Machine-learning estimates, not calculations

- B4 ZnO, S at a site normally held by O and Ge on the Zn sublattice on neighbouring sites: estimated HSE06 binding energy (Fermi level at mid-gap) -0.06 eV